ML estimates for real and hypothetical materials (not simulated directly):

amorphous In83Sb17 oxide; ML-r²SCAN+rVV10 (remark: a learned potential made the glass); Young's modulus: 107 GPa